A fitted model's guesses for real and hypothetical materials.

We ran ML-r²SCAN+U shifted to the HSE06 gap on CoGaCrO₄ [#74] and found that its maximum theoretical PV efficiency for a 0.5-micrometer-thick absorber (direct absorption only) is 0.1 %. We ran ML-r2SCAN on Th₂Cu₂Tl [#65] and found that its ε″(633 nm) is 21.1. We ran ML-r²SCAN shifted to the HSE06 gap on Na₂BeH₄ [#62] and found that its refractive index for 589 nm light polarised parallel to the c-axis is 1.68. When Ba₉Zn₃SiO₁₄ [#110] is calculated with ML-r2SCAN, the elastic tensor component C66 is 38.8 GPa.